Neural-network predictions for known or invented materials.

When ZrS2(0001) (P-3m1)/AlAs(110) (F-43m) is calculated with ML-r2SCAN+rVV10 with HSE06 band edges, the valence band lineup (ZrS2 measured from AlAs) is -0.9 eV.